Surrogate-model predictions

{"compound": "silicon", "system": "1NN complex of interstitial Li with As at a site normally held by Si", "method": "ML-estimated HSE06", "complex binding energy with E_F at the valence band's top [eV]": -0.47}
{"compound": "corundum (Al2O3)", "system": "vanadium interstitial defect complexed with a K-on-Al substitution", "method": "estimated HSE06", "E_bind (energy released on pairing) for K_Al^{2-} + vanadium_i^{+} → (K_Al–vanadium_i)^{-} [eV]": 1.36}
{"compound": "zinc-blende SiGe", "space_group": "F-43m", "system": "Bi_Ge-P_Ge complex, an ordered alloy", "method": "ML-estimated HSE06", "defect-pair binding energy for Bi_Ge(+1) + P_Ge(+1) → Bi_Ge–P_Ge(+2) [eV]": -0.25}
{"compound": "Ge-I", "system": "Ca at a site normally held by Ge next to N substituting for Ge", "method": "surrogate HSE06", "binding energy (positive if they attract) (between neutral defects) [eV]": 2.09}
{"compound": "baddeleyite (ZrO2)", "system": "extra O atom between lattice sites adjacent to a single Y atom replacing Zr", "method": "ML-HSE06", "remark": "shallow levels aren't counted", "E(+1/-1) − E_VBM [eV]": 1.24}
{"compound": "tetragonal GeO2", "system": "nearest-neighbor pair of a vacant O site and substitutional Ni on the Ge sublattice", "method": "ML-estimated HSE06", "pair binding energy for a Fermi level at mid-gap [eV]": 2.56}
{"compound": "cubic Y2O3", "system": "Sr substituting for Y immediately neighbouring one Al atom in place of a host Y atom", "method": "estimated HSE06", "binding energy with pair and constituents neutral [eV]": 0.94}
{"compound": "SiC", "space_group": "P63mc", "system": "Cr_int^+3, 4H", "method": "ML-predicted HSE06", "kinetic barrier to long-range diffusion [eV]": 3.12}
{"compound": "bixbyite Sc2O3", "system": "+2 state of Pd_int", "method": "surrogate r2SCAN", "hopping barrier for long-range diffusion [eV]": 1.82}
{"compound": "hexagonal La2O3", "system": "nearest-neighbour pair of a single Al atom replacing La and Cd occupying one La site", "method": "ML-estimated HSE06", "binding energy with pair and constituents neutral [eV]": 0.34}
{"compound": "wurtzite GaN", "space_group": "P63mc", "system": "interstitial Cr atom and the Te-on-N substitution side by side", "method": "surrogate HSE06", "remark": "shallow levels aren't counted", "distance of the +2/+1 level below the conduction band [eV]": 1.11}
{"compound": "crystalline InGaZnO4, with Ga and Zn ordered in rows", "system": "complex of a Fe atom occupying an In site and a missing In atom", "method": "ML-predicted HSE06", "remark": "shallow levels aren't counted", "ε(-2/-3) above the valence band maximum [eV]": 1.74}
{"compound": "zinc-blende ZnSe", "system": "Mg on Zn's site next to Nb on Zn's site", "method": "ML-HSE06", "complex binding energy, Mg_Zn(0) + Nb_Zn(-1) → Mg_Zn–Nb_Zn(-1) [eV]": 0.03}
{"compound": "2H-AlN", "system": "single Cl atom replacing N as a nearest neighbour of Nb on the Al sublattice", "method": "surrogate HSE06", "fixed-charge binding energy (q = -1) [eV]": 2}
{"compound": "beta-Si3N4", "system": "carbon atom occupying a silicon site next to scandium substituting for silicon", "method": "ML-estimated HSE06", "remark": "shallow levels aren't counted", "position of the 0/-1 level above the VBM [eV]": 1.33}
{"compound": "garnet Y3Al5O12", "system": "+5 state of interstitial Ta atoms", "method": "ML-estimated HSE06", "activation energy for migration [eV]": 1.79}
{"compound": "monoclinic Ga2O3", "system": "V_Ga-O_i complex", "method": "ML-HSE06", "binding energy of the +1 complex [eV]": 2.24}
{"compound": "polar orthorhombic HfO2", "system": "I on O's site next to Sn on Hf's site", "method": "ML-predicted HSE06", "binding energy for I_O(0) + Sn_Hf(-2) → I_O–Sn_Hf(-2) [eV]": 0.9}
{"compound": "SnO2", "space_group": "P42/mnm", "system": "+2 state of Cr on interstitial sites, rutile", "method": "surrogate r2SCAN", "long-range migration barrier [eV]": 0.76}
{"compound": "cubic BAs", "space_group": "F-43m", "system": "Ca on the B site next to Te on the As site", "method": "ML-predicted HSE06", "remark": "shallow levels aren't counted", "transition level below conduction band (+1/0) [eV]": 1.64}
{"compound": "zinc-blende GaAs", "system": "first-neighbour pair formed by H at an interstitial site and one Na atom in an interstitial position", "method": "estimated HSE06", "remark": "shallow levels aren't counted", "ε(+2/0) − E_V [eV]": 0.43}
{"compound": "CdTe", "system": "interstitial Bi atom in charge state +1, zinc-blende", "method": "estimated HSE06", "migration barrier [eV]": 0.79}
{"compound": "C", "space_group": "Fd-3m", "system": "Au on C's site next to Ge on C's site", "method": "ML-HSE06", "binding energy (attraction positive) for Au_C(+1) + Ge_C(0) → Au_C–Ge_C(+1) [eV]": 1.47}
{"compound": "bixbyite In2O3", "system": "complex of a Cl_O substitution and a Mn_i interstitial", "method": "surrogate HSE06", "fixed-charge binding energy (q = +4) [eV]": -1.24}
{"compound": "Cu2O", "space_group": "Pn-3m", "system": "Ge migration by the interstitial mechanism, cuprite, charge 0", "method": "ML-HSE06", "kinetic barrier to long-range diffusion [eV]": 0.54}
{"compound": "HfZrO4", "system": "diffusing Cr interstitials in the +1 charge state, ordered ferroelectric", "method": "surrogate HSE06", "energy barrier for diffusion (excluding formation) [eV]": 2.21}
{"compound": "ZrN", "space_group": "Fm-3m", "system": "vanadium migration by the vacancy mechanism, rock-salt, on Zr's site, paired with a vacancy of Zr", "method": "ML-predicted DFT (r2SCAN)", "migration barrier [eV]": 3.6}
{"compound": "TiC", "space_group": "Fm-3m", "system": "vacancy-mediated zinc diffusion, rock-salt, on Ti's site, paired with a vacancy of Ti", "method": "ML-estimated r2SCAN", "migration barrier [eV]": 4.85}
{"compound": "α-quartz SiO2", "system": "interstitial K next to interstitial Li", "method": "ML-predicted HSE06", "binding energy (positive if they attract) (K_i(+1) + Li_i(+1) → K_i–Li_i(+2)) [eV]": -1.02}